Rough figures, taken from calculations and perturbed at random.

In the approximate r2SCAN meta-GGA description of He_i migration in rocksalt MgO (q = 0), the migration barrier (in all three dimensions) is about 0.9 eV.
Using approximate r2SCAN meta-GGA, we find that the migration barrier (along [0 0 1]) for H_i migration in β-Si3N4 (q = +1) is 1.3 eV.
Note on Ar_i migration in wurtzite ZnO (q = 0): migration barrier (within the (0 0 1) plane) with approximate r2SCAN meta-GGA is about 0.5 eV.
When vanadium migration by the vacancy mechanism in Ti (P63/mmc, hcp, on Ti's site, paired with a vacancy of Ti) (remark: The search reached its limit of time before it had tried every likely hop, so a lower path is likelier than usual) is treated with approximate r2SCAN meta-GGA, the migration barrier (in all three dimensions) is 0.50 eV.
The value we adopt for the approximate HSE06 hybrid DFT migration barrier (in all three dimensions) of Ti_i migration in garnet Al5Y3O12 (q = +2, unpaired electrons: 2) is about 0.81 eV.
